Approximate values: calculated results with some random noise added.

The migration barrier in all three dimensions that approximate HSE06 hybrid DFT assigns to diffusion of interstitial Zn in bixbyite Y2O3 (Ia-3, neutral charge state) (remark: In r2SCAN a form with the displaced host atom further from the guest, or the host further rearranged, lies up to 0.4 eV below the lowest compact form) is about 0.29 eV.
For the migration barrier in all three dimensions of diffusion of interstitial Ni in zinc-blende BAs (F-43m, neutral charge state), approximate r2SCAN meta-GGA yields about 1.0 eV.
We consider diffusion of interstitial Ar in hexagonal BN (P63/mmc, neutral charge state), for which the approximate HSE06 hybrid DFT migration energy in the (0 0 1) plane is about 0.64 eV.
Applied to diffusion of interstitial S in zinc-blende CdTe (F-43m, neutral charge state) (remark: The final single points moved r2SCAN's barrier by +0.14 eV, so it depends on the k-points, or on which electronic state a run finds), approximate HSE06 hybrid DFT gives the migration barrier in all three dimensions as about 0.04 eV.
The migration barrier in all three dimensions for diffusion of interstitial Co in cuprite Cu2O (Pn-3m, 1+ charge state, unpaired electrons: 2) (remark: The search reached its limit of time before it had tried every likely hop, so a lower path is likelier than usual), according to approximate r2SCAN meta-GGA, is 1.08 eV.
Approximate HSE06 hybrid DFT migration barrier in all three dimensions for diffusion of interstitial Mn in diamond-cubic Si (Fd-3m, neutral charge state, unpaired electrons: 3) (remark: The lowest form's or the saddle's largest moves, in the smaller cell and then in HSE06, add up to over 0.8 Å, so HSE06's value is less sure): about 0.70 eV.
The approximate HSE06 hybrid DFT prediction for the migration energy in the (0 0 1) plane of diffusion of interstitial Ca in wurtzite ZnO (P63mc, 2+ charge state) (remark: In r2SCAN a form with the displaced host atom further from the guest, or the host further rearranged, lies up to 0.3 eV below the lowest compact form) is 1.15 eV.
If approximate HSE06 hybrid DFT is used for diffusion of interstitial F in rhombohedral TaLiO3 (R3c, 1+ charge state) (remark: The r2SCAN search in 80 sites also met a path whose top is at only about 2.2 eV; At the highest saddle the closed shell isn't the lowest electronic state), the resulting migration barrier in all three dimensions is 2.9 eV.
Turning to diffusion of interstitial Mn in zinc-blende InP (F-43m, 2+ charge state, unpaired electrons: 5), the approximate r2SCAN meta-GGA migration barrier in all three dimensions amounts to about 0.7 eV.
Next is diffusion of interstitial Si in tetragonal ZrO2 (P42/nmc, 4+ charge state) (remark: The lowest form's or the saddle's largest moves, in the smaller cell and then in HSE06, add up to over 0.8 Å, so HSE06's value is less sure), where approximate r2SCAN meta-GGA puts the migration barrier in all three dimensions at 2.28 eV.
[approximate r2SCAN meta-GGA] The ΔEm ([1 0 0] direction) for migration of the Si(Ti)–Vac(Ti) pair in anatase TiO2 (I41/amd, 4- charge state) is about 2.4 eV.
In approximate r2SCAN meta-GGA, the migration barrier in all three dimensions associated with migration of the P(Ge)–Vac(Ge) pair in diamond-cubic Ge (Fd-3m, 1- charge state) (remark: At the lowest form or the saddle a carrier is only weakly bound, and spreads over much of the supercell) is about 1.20 eV.
For reference, the approximate HSE06 hybrid DFT migration barrier in all three dimensions for migration of the Mg(Ca)–Vac(Ca) pair in fluorite-type CaF2 (Fm-3m, 2- charge state) is about 1.75 eV.
Density functional theory with approximate HSE06 hybrid DFT puts the migration barrier in all three dimensions for migration of the Ge(Si)–Vac(Si) pair in diamond-cubic Si (Fd-3m, neutral charge state) at about 0.88 eV.
